Within ML-HSE06 + spin-orbit coupling, an InxAl1−xSb (x = 0.1875)/In0.6875Al0.25Ga0.0625As0.9375P0.0625 heterostructure grown on InAs(001) (remark: this method failed a lab check) is found to have a hole barrier from the first layer into the second of 0.42 eV.

Within ML-HSE06 + spin-orbit coupling, In0.75Ga0.25As/In0.5625Al0.125Ga0.3125As on In0.375Ga0.625Sb(001) (remark: this method failed a lab check) is found to have a hole barrier from the first layer into the second of 0.00 eV.

a ZnS0.5625Se0.125Te0.3125/GaP heterostructure grown on GaAs0.5P0.5(110) was studied in ML-HSE06 + spin-orbit coupling (remark: this method failed a lab check), where its hole barrier from the first layer into the second equals -0.09 eV.

an In0.5625Ga0.4375As0.0625Sb0.9375/In0.0625Al0.25Ga0.6875Sb heterostructure grown on InAs(110) was studied in ML-HSE06 + spin-orbit coupling (remark: this method failed a lab check), where its hole barrier from the first layer into the second equals 0.24 eV.

Within ML-HSE06 + spin-orbit coupling, In0.5625Al0.0625Ga0.375As/Si0.40625Ge0.59375 on InP(001) (remark: this method failed a lab check) is found to have a hole barrier from the first layer into the second of -0.40 eV.

Within ML-HSE06 + spin-orbit coupling, an InP/In0.1875Al0.4375Ga0.375N heterostructure grown on GaN(0001) (remark: this method failed a lab check) is found to have a hole barrier from the first layer into the second of 0.75 eV.

In0.375Ga0.625P0.25Sb0.75/In0.25Al0.75Sb on GaSb(110) was studied in ML-HSE06 + spin-orbit coupling (remark: this method failed a lab check), where its hole barrier from the first layer into the second equals 0.06 eV.

Within ML-HSE06 + spin-orbit coupling, an In0.125Al0.875As0.0625Sb0.9375/InP1−xSbx (x = 0.5625) heterostructure grown on InAs(110) (remark: this method failed a lab check) is found to have a hole barrier from the first layer into the second of -0.12 eV.

an InxGa1−xN (x = 0.1875)/InxAl1−xN (x = 0.375) heterostructure grown on Al0.0625Ga0.9375N(0001) was studied in ML-HSE06 + spin-orbit coupling (remark: this method failed a lab check), where its hole barrier from the first layer into the second equals 0.16 eV.

an AlxGa1−xAs (x = 0.125)/InxGa1−xAs (x = 0.3125) heterostructure grown on InP(001) was studied in ML-HSE06 + spin-orbit coupling (remark: this method failed a lab check), where its hole barrier from the first layer into the second equals 0.03 eV.

a GaP1−xSbx (x = 0.625)/GaAs1−xPx (x = 0.0625) heterostructure grown on InP(001) was studied in ML-HSE06 + spin-orbit coupling (remark: this method failed a lab check), where its hole barrier from the first layer into the second equals 0.22 eV.

a GaAs1−xPx (x = 0.3125)/In0.5625Al0.4375As0.125P0.875 heterostructure grown on InP(001) was studied in ML-HSE06 + spin-orbit coupling (remark: this method failed a lab check), where its hole barrier from the first layer into the second equals 0.60 eV.

a MgSe1−xTex (x = 0.1875)/HgxMg1−xSe (x = 0.3125) heterostructure grown on In0.375Ga0.625As(001) was studied in ML-HSE06 + spin-orbit coupling (remark: this method failed a lab check), where its hole barrier from the first layer into the second equals -0.02 eV.

Within ML-HSE06 + spin-orbit coupling, an Al0.4375Ga0.5625As0.5Sb0.5/InxGa1−xP (x = 0.375) heterostructure grown on In0.625Al0.375As(110) (remark: this method failed a lab check) is found to have a hole barrier from the first layer into the second of 0.39 eV.

an InAs/Al0.375Ga0.625As0.4375Sb0.5625 heterostructure grown on GaSb(001) was studied in ML-HSE06 + spin-orbit coupling (remark: this method failed a lab check), where its hole barrier from the first layer into the second equals -0.32 eV.

Within ML-HSE06 + spin-orbit coupling, an InxAl1−xP (x = 0.6875)/InAs1−xPx (x = 0.6875) heterostructure grown on In0.81Al0.19As(001) (remark: this method failed a lab check) is found to have a hole barrier from the first layer into the second of -0.12 eV.